Output of a DFT surrogate for possibly hypothetical materials (not calculations)

When amorphous SiAlYOxNy (Si:Al:Y = 85:10:5, O:N = 63:37) is calculated with ML-r2SCAN (remark: a learned potential made the glass), the predicted electronic gap counting tail states is 3.59 eV. We ran ML-r2SCAN on amorphous Al0.52Si0.4Ti0.08O1.74 (remark: a learned potential made the glass) and found that its predicted electronic gap counting tail states is 3.18 eV.